At the ML-r2SCAN level, the copper tungsten oxide CuWO$_3$ in R$\bar{3}$c, no. 167 shows a ΔH$_f$ of -1.55 eV atom⁻¹.
According to ML-r2SCAN, NaPt$_5$ intermetallic in P$\bar{1}$, no. 2 has a ΔH$_f$ of -0.17 eV atom⁻¹.
At the ML-r2SCAN level, Ti$_6$Tl$_2$Ge$_2$Pd$_3$O$_{25}$ in P$\bar{1}$, no. 2 shows a ΔH$_f$ of -2.08 eV atom⁻¹.
According to ML-r2SCAN, CaAu$_2$Mo$_2$ intermetallic in P2$_1$, no. 4 has a ΔH$_f$ of -0.19 eV atom⁻¹.
According to ML-r2SCAN, the nickel niobium sulfide Ni$_3$Nb$_4$S$_{11}$ in R$\bar{3}$c, no. 167 has a ΔH$_f$ of -0.94 eV atom⁻¹.
According to ML-r2SCAN, ScMo2 in P63/mmc has a ΔH$_f$ of -0.01 eV atom⁻¹.
At the ML-r2SCAN level, GeCo$_6$Zn$_5$ in Cmmm, no. 65 shows a ΔH$_f$ of 0.01 eV atom⁻¹.
At the ML-r2SCAN+rVV10 level, CuNbSe2 in Pnnm shows a ΔH$_f$ of -0.71 eV atom⁻¹.
At the ML-r2SCAN+rVV10 level, Fe$_2$O$_2$S in C2/c, no. 15 shows a ΔH$_f$ of -1.19 eV atom⁻¹.
At the ML-r2SCAN+U level, Ni2GaO6 in P42/mnm shows a ΔH$_f$ of -1.06 eV atom⁻¹.
At the ML-r2SCAN level, the vanadium zinc tungsten oxide V$_3$Zn$_{10}$W$_3$O$_{20}$ in Cmmm, no. 65 shows a ΔH$_f$ of -1.87 eV atom⁻¹.
According to ML-r2SCAN, Ga7PdZr4 in P2/m has a ΔH$_f$ of -0.65 eV atom⁻¹.